Formula	Space group	System	Functional	Remark	Result
amorphous S$_{54}$Ge$_{34}$Sb$_{12}$	-	-	ML-r2SCAN meta-GGA	a learned potential made the glass	dielectric constant κ (static) 15.6
RuAl(110) bonded to YF$_{3}$(111)	-	-	ML-r2SCAN+rVV10 with HSE06 band edges	-	E$_{c}$ − E$_{F}$ at the interface 3.97 eV
ZnS(110)–ErPt$_{2}$ interface	-	-	ML-r2SCAN with HSE06 band edges	this method failed a lab check; 4f levels left out	E$_{c}$ − E$_{F}$ at the interface 1.23 eV
Ba3YCoO6	R-3c	(11-20) surface, from the bulk band edges	ML-HSE06 hybrid DFT	-	valence band maximum below the vacuum level 3.83 eV